These calculated values have been blurred a little, so none is exact

Q: What does approximate HSE06 give for a S–N defect pair ($\mathrm{S_{O}}$–$\mathrm{N_{i}}$) in monoclinic hafnium oxide (remark: S_O–N_i(-3) may not be converged; S_O–N_i can rearrange into a lower defect; N_i(-3) can rearrange into a lower defect; the host may rearrange around N_i(-3); N_i can rearrange into a lower defect; a level of S_O–N_i may be missing)?
A: The association energy for n-type limit, E$_F$ = E$_c$ (positive = bound) is 0.29 eV.

Q: What does approximate HSE06 give for a La–La defect pair (LaHf–LaHf) in tetragonal hafnium silicate (HfSiO$_4$) (I4$_1$/amd)?
A: The association energy for E$_F$ = E$_v$ + E$_g$/2 (positive = bound) is -0.45 eV.

Task: estimate the approximate HSE06 result for a C–O defect pair ($\mathrm{C_{Si}}$–$\mathrm{O_{i}}$) in low quartz (silica) (remark: the host may rearrange around C_Si–O_i(+2)).
Answer: association energy for ($\mathrm{C_{Si}}$–$\mathrm{O_{i}}$)$^{••}$ from $\mathrm{C_{Si}}^{•}$ + $\mathrm{O_{i}}^{•}$ (positive = bound) 1.66 eV

Task: estimate the approximate HSE06 result for an oxygen–zirconium divacancy (VO–VZr) in monoclinic HZO (HfZrO$_4$) (Pc) (long-range-ordered alloy) (remark: the host may rearrange around v_O–v_Zr(+1); the host may rearrange around v_Zr(-1); v_Zr can rearrange into a lower defect).
Answer: association energy for ($\mathrm{V_{O}}$–$\mathrm{V_{Zr}}$)$^{•}$ from $\mathrm{V_{O}}^{••}$ + $\mathrm{V_{Zr}}$′ (positive = bound) 1.74 eV

Q: What does approximate HSE06 give for a C–La defect pair (CO–LaAl) in alpha-alumina (R$\bar{3}$c) (remark: the host may rearrange around C_O–La_Al(+2))?
A: The association energy for ($\mathrm{C_{O}}$–$\mathrm{La_{Al}}$)$^{••}$ from $\mathrm{C_{O}}^{••}$ + $\mathrm{La_{Al}}^{×}$ (positive = bound) is 2.38 eV.

Q: What does approximate HSE06 give for a Ge–Zn defect pair (GeAl–ZnAl) in aluminum nitride (AlN)?
A: The association energy for ($\mathrm{Ge_{Al}}$–$\mathrm{Zn_{Al}}$)$^{×}$ from $\mathrm{Ge_{Al}}^{•}$ + $\mathrm{Zn_{Al}}$′ (positive = bound) is 0.21 eV.

Q: What does approximate HSE06 give for a vacancy–H defect pair ($\mathrm{V_{O}}$–$\mathrm{H_{i}}$) in monoclinic IGZO (InGaZnO$_4$) (P2/m) (long-range-ordered alloy) (remark: v_O–H_i(+3) may not be converged)?
A: The association energy for ($\mathrm{V_{O}}$–$\mathrm{H_{i}}$)$^{•••}$ from $\mathrm{V_{O}}^{••}$ + $\mathrm{H_{i}}^{•}$ (positive = bound) is -0.26 eV.

Q: What does approximate HSE06 give for a F–F defect pair (FO–FO) in β-gallium oxide (C2/m)?
A: The association energy for ($\mathrm{F_{O}}$–$\mathrm{F_{O}}$)$^{••}$ from $\mathrm{F_{O}}^{•}$ + $\mathrm{F_{O}}^{•}$ (positive = bound) is -0.23 eV.

Q: What does approximate HSE06 give for C on N's site next to a vacancy of O in Si2N2O (Cmc21)?
A: The association energy for ($\mathrm{C_{N}}$–$\mathrm{V_{O}}$)$^{×}$ from $\mathrm{C_{N}}^{×}$ + $\mathrm{V_{O}}^{×}$ (positive = bound) is 0.61 eV.

Q: What does approximate HSE06 give for a Be–vacancy defect pair (BeGa–VGa) in gallium arsenide (GaAs) (remark: Be_Ga–v_Ga can rearrange into a lower defect; v_Ga can rearrange into a lower defect)?
A: The association energy for ($\mathrm{Be_{Ga}}$–$\mathrm{V_{Ga}}$)′ from $\mathrm{Be_{Ga}}$′ + $\mathrm{V_{Ga}}^{×}$ (positive = bound) is -0.31 eV.

Task: estimate the approximate HSE06 result for B on Si's site next to interstitial O in 4H-SiC (P63mc) (remark: B_Si–O_i can rearrange into a lower defect).
Answer: association energy for neutral defects (positive = bound) 1.38 eV

Task: estimate the approximate HSE06 result for an As–As defect pair (AsSi–AsSi) in zinc-blende SiGe (long-range-ordered alloy) (remark: As_Si–As_Si(+2) can rearrange into a lower defect; As_Si–As_Si can rearrange into a lower defect).
Answer: association energy for ($\mathrm{As_{Si}}$–$\mathrm{As_{Si}}$)$^{••}$ from $\mathrm{As_{Si}}^{•}$ + $\mathrm{As_{Si}}^{•}$ (positive = bound) 0.17 eV

Task: estimate the approximate HSE06 result for a Ga–vacancy defect pair (GaSn–VO) in alpha-tin monoxide.
Answer: association energy for ($\mathrm{Ga_{Sn}}$–$\mathrm{V_{O}}$)′ from $\mathrm{Ga_{Sn}}$′ + $\mathrm{V_{O}}^{×}$ (positive = bound) 0.08 eV

Task: estimate the approximate HSE06 result for a F–Ti defect pair (FO–TiMg) in magnesium oxide (MgO).
Answer: association energy for ($\mathrm{F_{O}}$–$\mathrm{Ti_{Mg}}$)$^{•••}$ from $\mathrm{F_{O}}^{•}$ + $\mathrm{Ti_{Mg}}^{••}$ (positive = bound) -1.1 eV

Q: What does approximate HSE06 give for P on Si's site next to Si on N's site in beta-Si3N4 (P63/m) (remark: P_Si–Si_N(+2) can rearrange into a lower defect; the host may rearrange around P_Si–Si_N(+2); P_Si–Si_N can rearrange into a lower defect)?
A: The association energy for p-type limit, E$_F$ = E$_v$ (positive = bound) is -0.01 eV.

Task: estimate the approximate HSE06 result for Ag on Cd's site next to a vacancy of Te in zinc-blende CdTe (F-43m).
Answer: association energy for p-type limit, E$_F$ = E$_v$ (positive = bound) 0.82 eV

Task: estimate the approximate HSE06 result for a S–O defect pair ($\mathrm{S_{Si}}$–$\mathrm{O_{i}}$) in silicon (Si).
Answer: association energy for ($\mathrm{S_{Si}}$–$\mathrm{O_{i}}$)$^{•}$ from $\mathrm{S_{Si}}^{•}$ + $\mathrm{O_{i}}^{×}$ (positive = bound) 0.54 eV

Task: estimate the approximate HSE06 result for an Al–H defect pair ($\mathrm{Al_{Zn}}$–$\mathrm{H_{i}}$) in zinc-blende ZnS (F$\bar{4}$3m).
Answer: association energy for neutral defects (positive = bound) 2.79 eV

Q: What does approximate HSE06 give for a S–Se defect pair (SP–SeP) in indium phosphide (InP)?
A: The association energy for E$_F$ = E$_v$ + E$_g$/2 (positive = bound) is -0.26 eV.

Task: estimate the approximate HSE06 result for a C–O defect pair (CN–ON) in c-boron nitride.
Answer: association energy for ($\mathrm{C_{N}}$–$\mathrm{O_{N}}$)$^{•}$ from $\mathrm{C_{N}}^{×}$ + $\mathrm{O_{N}}^{•}$ (positive = bound) 0.24 eV

Task: estimate the approximate HSE06 result for a Si–vacancy defect pair (SiGe–VO) in rutile germanium dioxide (P4$_2$/mnm).
Answer: association energy for p-type limit, E$_F$ = E$_v$ (positive = bound) 0.4 eV

Task: estimate the approximate HSE06 result for an O–vacancy defect pair (ON–VGa) in gallium nitride (GaN).
Answer: association energy for ($\mathrm{O_{N}}$–$\mathrm{V_{Ga}}$)$^{•}$ from $\mathrm{O_{N}}^{•}$ + $\mathrm{V_{Ga}}^{×}$ (positive = bound) 1.42 eV

Task: estimate the approximate HSE06 result for a Sr–Ta defect pair (SrZr–TaZr) in monoclinic zirconia.
Answer: association energy for ($\mathrm{Sr_{Zr}}$–$\mathrm{Ta_{Zr}}$)′ from $\mathrm{Sr_{Zr}}$′′ + $\mathrm{Ta_{Zr}}^{•}$ (positive = bound) 0.75 eV

Q: What does approximate HSE06 give for a La–Y defect pair (LaZr–YZr) in zircon (ZrSiO$_4$)?
A: The association energy for ($\mathrm{La_{Zr}}$–$\mathrm{Y_{Zr}}$)′ from $\mathrm{La_{Zr}}^{×}$ + $\mathrm{Y_{Zr}}$′ (positive = bound) is -0.01 eV.

Q: What does approximate HSE06 give for O on C's site next to P on C's site in C (Fd-3m)?
A: The association energy for ($\mathrm{O_{C}}$–$\mathrm{P_{C}}$)$^{••}$ from $\mathrm{O_{C}}^{•}$ + $\mathrm{P_{C}}^{•}$ (positive = bound) is -0.24 eV.

Task: estimate the approximate HSE06 result for an O–Re defect pair (OS–ReW) in tungstenite (tungsten disulfide) (P6$_3$/mmc) (remark: the donor level of Re_W is probably too deep).
Answer: association energy for ($\mathrm{O_{S}}$–$\mathrm{Re_{W}}$)$^{•}$ from $\mathrm{O_{S}}^{×}$ + $\mathrm{Re_{W}}^{•}$ (positive = bound) -0.12 eV

Task: estimate the approximate HSE06 result for a F–vacancy defect pair (FO–VO) in cubic scandium oxide (Ia$\bar{3}$).
Answer: association energy for ($\mathrm{F_{O}}$–$\mathrm{V_{O}}$)$^{•••}$ from $\mathrm{F_{O}}^{•}$ + $\mathrm{V_{O}}^{••}$ (positive = bound) -0.82 eV

Task: estimate the approximate HSE06 result for Mo on W's site next to a vacancy of Se in 2H-WSe2 (P63/mmc).
Answer: association energy for ($\mathrm{Mo_{W}}$–$\mathrm{V_{Se}}$)$^{×}$ from $\mathrm{Mo_{W}}^{×}$ + $\mathrm{V_{Se}}^{×}$ (positive = bound) -0.1 eV

Task: estimate the approximate HSE06 result for a Si–vacancy defect pair (SiY–VO) in C-type yttrium oxide (remark: some electrons of Si_Y(-2) may be the host's own).
Answer: association energy for n-type limit, E$_F$ = E$_c$ (positive = bound) 1.38 eV

Q: What does approximate HSE06 give for Al on In's site next to Si on In's site in bixbyite In2O3 (Ia-3)?
A: The association energy for neutral defects (positive = bound) is 0.51 eV.

Q: What does approximate HSE06 give for N on S's site next to Nb on Mo's site in 2H-MoS2 (P63/mmc)?
A: The association energy for ($\mathrm{N_{S}}$–$\mathrm{Nb_{Mo}}$)$^{×}$ from $\mathrm{N_{S}}^{×}$ + $\mathrm{Nb_{Mo}}$′ + h⁺ (positive = bound) is 0.43 eV.

Q: What does approximate HSE06 give for an Al–Ga defect pair (AlZn–GaZn) in zinc oxide (ZnO)?
A: The association energy for neutral defects (positive = bound) is -0.53 eV.